Machine-learning estimates, not calculations

surrogate hybrid DFT (HSE06) predicts that a nearest-neighbor Lu_{C}–H_{i} pair in 4H-SiC (remark: shallow levels aren't counted) has a transition level above valence band (0/-1) of 2.43 eV.
ML-predicted hybrid DFT (HSE06) gives a nearest-neighbor Li_{Hf}–Ta_{Hf} pair in m-HfO2 (remark: shallow levels aren't counted) a transition level above valence band (+1/0) of 0.93 eV.